Estimated by a model fitted to DFT

Fm-3m BaSe(100) on Fm-3m CdF2(111)
functional: estimated r2SCAN+rVV10
work of separation (WoS): 0.6 J/m^2

Fm-3m Co2MnGe (110) deposited on P63/m Si3N4 (10-10)
functional: estimated r2SCAN+rVV10
remark: this method failed a lab check: work of separation
work of separation (WoS): 2.6 J/m^2

Fm-3m NaBr (100) deposited on R-3m AgInO2 (01-12)
functional: estimated r2SCAN+rVV10
work of separation (WoS): 0.5 J/m^2

Pm-3n Cr3Si (110) deposited on Im-3m Li (110)
functional: estimated r2SCAN+rVV10
work of separation (WoS): 2.4 J/m^2